Estimates for ideal, clean interfaces

{"compound": "Pm-3m YPt3(111) on P63/mmc PdTe(0001)", "method": "surrogate r²SCAN+rVV10", "ideal work of separation [J m-2]": 2.35}
{"compound": "Tc(0001)/YAg(100)", "method": "surrogate r²SCAN+rVV10", "ideal work of separation [J m-2]": 3.56}
{"compound": "Cu(100)/Ta₃AlC₂(0001)", "method": "surrogate r²SCAN+rVV10", "ideal work of separation [J m-2]": 4.2}
{"compound": "PrMg₂(111)/Y₂C(0001)", "method": "surrogate r²SCAN+rVV10", "ideal work of separation [J m-2]": 1.75}
{"compound": "Pd(111) deposited on CaSnO₃(001)", "method": "surrogate r²SCAN+rVV10", "remark": "this method failed a lab check: a work of adhesion's change between two substrates", "ideal work of separation [J m-2]": 1.56}
{"compound": "Ag(100)/Bi₂O₂Se(101)", "method": "surrogate r²SCAN+rVV10", "remark": "this method failed a lab check: work of separation", "ideal work of separation [J m-2]": 0.82}
{"compound": "RbCl(100)/CaMoO₄(001)", "method": "surrogate r²SCAN+rVV10", "ideal work of separation [J m-2]": 0.31}
{"compound": "TmIn₃(100)/HfN(100)", "method": "surrogate r²SCAN+rVV10", "ideal work of separation [J m-2]": 2.27}
{"compound": "P63/mmc Er(0001) on P42/mnm IrO2(101)", "method": "surrogate r²SCAN+rVV10", "ideal work of separation [J m-2]": 5.81}
{"compound": "Pd₂Si(0001)/AuSn(10-10)", "method": "surrogate r²SCAN+rVV10", "ideal work of separation [J m-2]": 1.97}
{"compound": "Ir₂Si(010)/Sc₂S₃(001)", "method": "surrogate r²SCAN+rVV10", "remark": "this method failed a lab check: work of separation", "ideal work of separation [J m-2]": 1.34}
{"compound": "Nb₆C₅(11-1)/NiSi₂(110)", "method": "surrogate r²SCAN+rVV10", "ideal work of separation [J m-2]": 2.8}